W₂FeGe (Pm3̄m) is known to have a room-temperature ML-estimated enthalpy of formation from the elements of 0.08 eV/atom.
KBi₃O₅ is known to have a room-temperature ML-estimated bandgap of 3.05 electron-volts.